Machine-learning estimates, not calculations

With ML-estimated HSE06, we obtain for zinc on the yttrium site beside zinc replacing an yttrium atom in C-type Y2O3 a binding energy (positive if they attract) (Zn_Y(-3) + Zn_Y(-1) → Zn_Y–Zn_Y(-4)) of -0.28 eV.

With surrogate r2SCAN, we obtain for nitrogen migration by the interstitial mechanism in LaAlO3 (space group R-3c) (rhombohedral, charge -3) a migration barrier of 1.63 eV.

Calculations on a complex of molybdenum on the gallium site and substitutional nitrogen on the oxygen sublattice in β-Ga2O3 with surrogate HSE06 (remark: shallow levels aren't counted) yield a +1/0 level, VBM-referenced of 2.61 eV.

Calculations on an interstitial K atom adjacent to one Ti atom in place of a host Be atom in wurtzite BeO with estimated HSE06 yield a binding energy for Ti_Be(-1) + K_i(-1) → Ti_Be–K_i(-2) of 2.72 eV.

Calculations on a Fe_i interstitial paired with a H_i interstitial in low quartz (SiO2) with ML-predicted HSE06 (remark: shallow levels aren't counted) yield a 0/-1 ionization level above the VBM of 5.8 eV.

Calculations on Ca on the Zn sublattice and the Ta-on-Zn substitution side by side in crystalline InGaZnO4, with Ga and Zn ordered in rows with ML-estimated HSE06 (remark: shallow levels aren't counted) yield a transition level above valence band (+2/+1) of 2.76 eV.

Calculations on interstitial Co beside Sc at an Al site in theta-Al2O3 (space group C2/m) with estimated HSE06 (remark: shallow levels aren't counted) yield an energy of the +2/+1 transition above the valence band top of 2.34 eV.

Calculations on Ba migration by the vacancy mechanism in BAs (space group F-43m) (zinc-blende, on B's site, paired with a vacancy of B, charge 0) with ML-estimated r2SCAN yield a hopping barrier for long-range diffusion of 3.98 eV.

With estimated HSE06, we obtain for a Mn atom occupying a Si site next to interstitial C in diamond cubic Si a fixed-charge binding energy (q = +1) of 1.2 eV.

Calculations on the Nb_Hf-W_Hf complex in baddeleyite-type HfO2 with surrogate HSE06 yield a binding energy evaluated at the host's own trapped hole's level of -0.23 eV.

With ML-estimated r2SCAN, we obtain for diffusion of Ge-site vanadium via Ge vacancies in Ge (-1 charge state) a migration barrier of 1.4 eV.

Calculations on substitutional Ti on the Ga site and the Sn-on-Ga substitution side by side in wurtzite GaN (space group P63mc) with surrogate HSE06 yield a binding energy (Fermi level at the valence band's top) of -0.42 eV.

With surrogate HSE06, we obtain for Ni on interstitial sites in charge state +1 in CaF2 (space group Fm-3m) (fluorite-type) an activation energy for migration of 1.68 eV.

Calculations on the Ca_C-O_i complex in 4H-SiC with ML-HSE06 (remark: shallow levels aren't counted) yield an energy of the 0/-1 transition below the conduction band bottom of 1.04 eV.

With ML-estimated HSE06, we obtain for As on interstitial sites with charge +1 in litharge-type SnO a migration barrier of 0.93 eV.

With estimated HSE06, we obtain for a complex of Lu replacing a Ti atom and N replacing an O atom in tetragonal SrTiO3 a complex binding energy, Lu_Ti(-1) + N_O(+7) → Lu_Ti–N_O(+6) of 0.33 eV.

Calculations on a complex of the Sc-on-Si substitution and substitutional Cd on the Si site at nearest-neighbour separation in Si2N2O (space group Cmc21) with ML-HSE06 (remark: shallow levels aren't counted) yield a -2/-3 charge-state transition energy above the VBM of 3.22 eV.

With ML-HSE06, we obtain for Fe_Al–V_Al pair [-4] in wurtzite AlN a migration barrier of 2.3 eV.

Calculations on In on Zr's site next to Na on Zr's site in monoclinic ZrO2 (space group P21/c) with surrogate HSE06 yield a stabilization energy of the pair in In_Zr(0) + Na_Zr(-1) → In_Zr–Na_Zr(-1) of 0.83 eV.

With ML-estimated HSE06, we obtain for Nb at a Ti site next to P replacing a Ti atom in anatase TiO2 (remark: shallow levels aren't counted) a transition level below conduction band (+2/0) of 0.09 eV.

With estimated HSE06, we obtain for a complex of substitutional gallium on the nitrogen sublattice and a Si_N substitution in beta-Si3N4 a reaction energy gain for Ga_N(0) + Si_N(-1) → Ga_N–Si_N(-1) of 1.61 eV.

With ML-estimated HSE06, we obtain for F at a site normally held by P in the first coordination shell of Sc at a site normally held by Ga in zinc-blende GaP (remark: shallow levels aren't counted) a transition level above valence band (0/-2) of 1.91 eV.

Calculations on the +3 state of Sc interstitial in hafnon, HfSiO4 with estimated r2SCAN yield a rate-limiting migration barrier of 0.82 eV.

Calculations on vacancy-mediated Cl_O (V_O partner), q = +1 in garnet Y3Al5O12 with ML-estimated r2SCAN yield an energy barrier for diffusion (excluding formation) of 3.61 eV.